(P$_{2}$O$_{5}$)$_{0.316}$(CaO)$_{0.461}$(SiO$_{2}$)$_{0.224}$ glass by ML-r2SCAN+rVV10 (remark: a learned potential made the glass) → Young's modulus 56 GPa
In$_{3}$NSW$_{3}$Zn$_{2}$ [Pmn2$_{1}$], paired In-on-W and W-on-In antisites, charge: 0 by ML-r²SCAN → energy to exchange two nearby atoms 2.96 eV